Provenance: each value below was estimated by a machine-learned model emulating the named method, and none was calculated or measured. Some random noise has been added.

What does ML-predicted r2SCAN give for the relaxed work of separation of an interface holding S at a coverage of 1/4 ML between Be(0001) and rock salt-type KBr(110) (remark: not checked against measurements)? about 0.0 J/m2.
The relaxed adhesion energy (work per area to split the interface, minimized over which surface keeps the impurity) that ML-predicted r2SCAN+rVV10 assigns to Al3Sc(111) on WSi2(001) (molybdenum disilicide structure) with 9.7 atoms of Zr per square nanometre where the two meet (remark: this method has passed no lab check, and failed one on pairs that react) is 3.6 J/m².
Estimated film-substrate work of separation (including relaxation, with the impurity remaining on the surface where it is more stable) for NiAl(110) on CoSi(001) (FeSi structure) with H at a dose of 6.1e14 cm^-2 between them (remark: not checked against measurements) (ML-predicted r2SCAN): 1.8 J/m2.
We report the ML-predicted r2SCAN relaxed work of adhesion for Os(0001) on caesium chloride-type RuSi(110) with N impurities at 1.1e15 cm⁻² where the two meet (remark: not checked against measurements) as about 1.9 J/m².
With ML-predicted r2SCAN+rVV10, the impurity-modified work of separation for SrVO3(110) (cubic perovskite structure) coated with Al(001), with C impurities at 1.1e15 cm⁻² at the boundary (remark: this method has passed no lab check, and failed one on pairs that react) is about 1.42 J/m2.
The ML-predicted r2SCAN result for the relaxed separation work (lower of the values for leaving the impurity on the film or on the substrate) of an overlayer of Nb(110) on Mo2C(111) (ζ-Fe2N structure) with B at an areal density of 10.2 nm^-2 at the buried interface (remark: not checked against measurements) is 4.1 J/m2.
At the ML-predicted r2SCAN+rVV10 level, the interfacial work of separation (both surfaces relaxed, impurity retained by the one that binds it more strongly) for the Na(110)-on-B-ended aluminium diboride-type TiB2(0001) interface carrying S at 1/3 monolayer coverage (remark: this method has passed no lab check, and failed one on pairs that react) is 1.5 J/m2.
Property: relaxed work of adhesion; system: Cu(001)/TiSi-ended Mn5Si3-type Ti5Si3(0001) with a sheet density of 9.4e14 Mg atoms per cm² between film and substrate (remark: this method has passed no lab check, and failed one on pairs that react); ML-predicted r2SCAN+rVV10 value: about 2.4 J/m2.
Result for a film of Pt(001) on C54-type TiSi2(001) with 10.2 atoms of N per square nanometre at the interface (remark: not checked against measurements), ML-predicted r2SCAN level, interfacial work of separation (both surfaces relaxed, impurity retained by the one that binds it more strongly): 2.4 J/m².
At the ML-predicted r2SCAN level, the interfacial work of separation for Ag(111) in contact with rutile-type TiO2(110) across an interface containing Mg at an areal density of 9.6 nm^-2 (remark: not checked against measurements) is 1.99 J/m2.
System: the Cu(111)/orthorhombic perovskite-type LaGaO3(100) interface with S at an areal density of 11.7 nm^-2 (remark: this method failed a lab check: a work of adhesion's change between two substrates); functional: ML-predicted r2SCAN+rVV10; relaxed adhesion energy (work per area to split the interface, minimized over which surface keeps the impurity): about 0.7 J/m².
If ML-predicted r2SCAN+rVV10 is used for the Ir(111)/orthorhombic perovskite-type CaSnO3(001) stack with Cl at 12.3 atoms per nm² between the layers (remark: this method failed a lab check: a work of adhesion's change between two substrates), the resulting relaxed film-substrate work of separation is 1.0 J/m2.
With ML-predicted r2SCAN+rVV10, the relaxed adhesion energy (work per area to split the interface, minimized over which surface keeps the impurity) for Mo(110) in contact with Y2O3(110) (bixbyite structure) across an interface containing an amount of O equivalent to 0.42 ML (remark: this method failed a lab check: a work of adhesion's change between two substrates) is 1.5 J/m2.
The ML-predicted r2SCAN+rVV10 result for the work of separation of Nb(110)/B-type pentoxide-type Nb2O5(111) with Cl at a coverage of 0.54 ML between film and substrate (remark: this method failed a lab check: a work of adhesion's change between two substrates) is 0.49 J/m².
What does ML-predicted r2SCAN+rVV10 give for the relaxed work of separation of TiN(001)/rutile-type TiO2(100) with 13.6 atoms of C per square nanometre between film and substrate (remark: this method failed a lab check: a work of adhesion's change between two substrates)? 0.44 J/m2.
As for an interface holding O impurities at 1.1e15 cm⁻² between Cu(001) and TiO2-ended BaTiO3(001) (cubic perovskite structure) (remark: this method failed a lab check: a work of adhesion's change between two substrates), the work of separation after relaxation with ML-predicted r2SCAN+rVV10 comes out at about 0.6 J/m2.
According to ML-predicted r2SCAN, the work of separation (relaxed separated slabs minus the joined interface, per unit area, with the impurity on its preferred side) for an interface holding 10.6 atoms of Mg per square nanometre between Pt(111) and delafossite-type PtCoO2(01-12) (remark: not checked against measurements) equals 2.58 J/m².
